# Estimates from a network trained on simulations for real and hypothetical materials

ML-r2SCAN+rVV10 run on bilayer InAlS3 (remark: this method failed a lab check) finished: interfacial work of separation = 0.263 J/m^2
ML-r2SCAN run on BaCa(O2)2 [Pca21], (201) surface, from the bulk band edges finished: valence band maximum below the vacuum level = 3.93 eV
ML-r2SCAN run on orthorhombic SrIn₂GeO₆ [No. 63] finished: B0 = 104 GPa
ML-r2SCAN+rVV10 with HSE06 band edges run on orthorhombic Y₃TaO₇(110) on top of cubic HfO₂(110) finished: valence band step from the substrate to the film = 0.09 eV
an ML model of the study of adsorption in HSE06 (starting from r2SCAN+rVV10's structures) run on LuRh3C [Pm-3m], (210) surface finished: E_ads(H) from HSE06 = -0.89 eV
ML-r2SCAN run on Rh₂Sb contact to Cd₂SeTe(001) finished: interfacial energy σ = 0.68 J/m^2
ML-r2SCAN run on rhombohedral BaPb₇Zr₇TcO₂₄ [No. 146], neutral Pb vacancy, Pb-rich limit finished: ΔEf = 2.48 eV
ML-HSE06 + SOC run on In0.4375Al0.25Ga0.3125P/GaP on GaP(001) (remark: this method failed a lab check) finished: valence band step from the second layer to the first layer = 0.03 eV